Surrogate-model predictions

## Ta2C(01-11) (P-3m1) grown on PdGe(011) (Pnma)
ML-r2SCAN+rVV10 results
separation work: 2.6 J m-2

## TbMg(110) (Pm-3m) grown on HfN(100) (Fm-3m)
ML-r2SCAN+rVV10 results
separation work: 2 J m-2

## Be(10-11) (P63/mmc) grown on ZnSnP2(110) (I-42d)
ML-r2SCAN+rVV10 results
remark: this method failed a lab check: work of separation
separation work: 1.7 J m-2

## SiSe2(110) (Ibam) grown on SrO(100) (Fm-3m)
ML-r2SCAN+rVV10 results
separation work: 0.2 J m-2

## NbB2(11-20) (P6/mmm) grown on Mo5Ge3(101) (I4/mcm)
ML-r2SCAN+rVV10 results
separation work: 4 J m-2

## VNi3(112) (I4/mmm) grown on PrHg(110) (Pm-3m)
ML-r2SCAN+rVV10 results
separation work: 2.9 J m-2

## Rh(111) (Fm-3m) grown on GdTaO4(010) (P2/c)
ML-r2SCAN+rVV10 results
remark: this method failed a lab check: work of separation
separation work: 1.1 J m-2

## Pm-3m Na3OCl(100) on F-43m CdTe(110)
ML-r2SCAN+rVV10 results
separation work: 0.8 J m-2

## I4/mcm Ta2B(101) on Pm-3m YbHg(110)
ML-r2SCAN+rVV10 results
separation work: 2.6 J m-2

## WC(10-11) (P-6m2) grown on YB2(10-11) (P6/mmm)
ML-r2SCAN+rVV10 results
separation work: 3.3 J m-2

## Hf5Si3(10-10) (P63/mcm) grown on Zn2V2O7(021) (C2/m)
ML-r2SCAN+rVV10 results
remark: this method failed a lab check: work of separation
separation work: 3.6 J m-2

## NbSb2(001) (C2/m) grown on Nb2C(100) (Pnma)
ML-r2SCAN+rVV10 results
separation work: 4.2 J m-2